Predictions of a model fitted to DFT for known or invented materials (not simulated directly)

Compound & Method & d$_{min}$ (film–substrate) [angstrom] \\
\hline
P42/mnm IrO2(101) on F-43m CdSe(110), fit 3 & ML-r2SCAN+rVV10 & 2.17 \\